Surrogate-model predictions

estimated r²SCAN+rVV10 gives Pnma Cs₂S(001) covered by Pmmn Cu₃Sn(001) (remark: this method failed a lab check: work of separation) an ideal work of separation (W_sep) of 0.7 J/m².

estimated r²SCAN+rVV10 gives Pm3̄m SrMg(110) covered by P6̄m2 NbN(101̄0) an ideal work of separation (W_sep) of 2.1 J/m².

estimated r²SCAN+rVV10 gives P4/nmm LaOF(001) covered by Ibam Na₃AgO₂(110) an ideal work of separation (W_sep) of 1.2 J/m².

estimated r²SCAN+rVV10 predicts that Pnnm OsAs2(010) on P63/mmc WS2(0001) has an ideal work of separation (W_sep) of 0.4 J/m².

estimated r²SCAN+rVV10 predicts that Cmcm YSi(111) covered by R3m NiS(112̄0) has an ideal work of separation (W_sep) of 2 J/m².

estimated r²SCAN+rVV10 predicts that Fd3̄m NdMg₂(111) covered by P6₃/mmc Nb₄AlC₃(0001) has an ideal work of separation (W_sep) of 2.9 J/m².

estimated r²SCAN+rVV10 predicts that Pm3̄m FeNi₃(100) covered by Pnma NiGe(011) has an ideal work of separation (W_sep) of 3.4 J/m².

estimated r²SCAN+rVV10 gives P6₃/mmc MoTe₂(0001) covered by Fd3̄m ZnCr₂O₄(111) an ideal work of separation (W_sep) of 0.4 J/m².

estimated r²SCAN+rVV10 gives Cmce Ga(001) covered by P6₃/mmc Er(101̄0) an ideal work of separation (W_sep) of 2.8 J/m².

estimated r²SCAN+rVV10 predicts that Fm3̄m Cs₂TeBr₆(111) covered by P6₃/mmc Zr₂InN(0001) (remark: this method failed a lab check: work of separation) has an ideal work of separation (W_sep) of 2 J/m².

estimated r²SCAN+rVV10 gives Im-3m Mo(110) on Fd-3m TiW(111) [bcc (111)] an ideal work of separation (W_sep) of 4.8 J/m².

estimated r²SCAN+rVV10 gives R3̄m BaSiF₆(112̄0) covered by Fm3̄m Pt(111) (remark: this method failed a lab check: work of separation) an ideal work of separation (W_sep) of 0.4 J/m².

estimated r²SCAN+rVV10 predicts that I4/mcm CoSn₂(110) covered by Pm3̄m CoGa(111) has an ideal work of separation (W_sep) of 2.8 J/m².

estimated r²SCAN+rVV10 gives Fddd TiGe2(010) on I4/mcm Nb5Si3(110) an ideal work of separation (W_sep) of 3.4 J/m².

estimated r²SCAN+rVV10 predicts that Pnnm Pd₂B(101) covered by I4/mcm Ta₅Ge₃(101) has an ideal work of separation (W_sep) of 3.9 J/m².

estimated r²SCAN+rVV10 gives P4/nmm ZrSiS(001) covered by Fm3̄m TaN(100) an ideal work of separation (W_sep) of 1.5 J/m².

estimated r²SCAN+rVV10 gives Fm-3m Pd(100) on P6/mmm ZrB2(11-20) an ideal work of separation (W_sep) of 4.5 J/m².

estimated r²SCAN+rVV10 gives Pm3̄m CsPbBr₃(100) covered by Pm3̄m VIr₃(100) (remark: this method failed a lab check: work of separation) an ideal work of separation (W_sep) of 1.4 J/m².

estimated r²SCAN+rVV10 gives P4̄m2 CdZnTe₂(112) [zincblende (110)] covered by Pm3̄m TbHg(110) (remark: this method failed a lab check: work of separation) an ideal work of separation (W_sep) of 1.4 J/m².

estimated r²SCAN+rVV10 gives P6/mmm YSi₂(101̄0) covered by Pm3̄m LuPd(110) an ideal work of separation (W_sep) of 2.3 J/m².

estimated r²SCAN+rVV10 predicts that C2/m SrBi₂O₄(100) covered by P6̄2m TaN(112̄0) (remark: this method failed a lab check: work of separation) has an ideal work of separation (W_sep) of 0.5 J/m².

estimated r²SCAN+rVV10 gives Ama2 Sr₂GeSe₄(100) covered by Fm3̄m Rh₂P(110) (remark: this method failed a lab check: work of separation) an ideal work of separation (W_sep) of 1 J/m².

estimated r²SCAN+rVV10 gives P6₃/mmc PdTe(0001) covered by P2₁/c Co₂Al₉(101) an ideal work of separation (W_sep) of 3 J/m².

estimated r²SCAN+rVV10 gives P3̄m1 ZrTe₂(0001) covered by P4/mmm CoPt(101) an ideal work of separation (W_sep) of 1 J/m².